Surrogate-model predictions

crystal; system; functional; binding energy in the neutral charge state [eV]
monoclinic HfO2; Be at an interstitial site paired with the Sr-on-Hf substitution at nearest-neighbour distance; ML-estimated HSE06; 7.58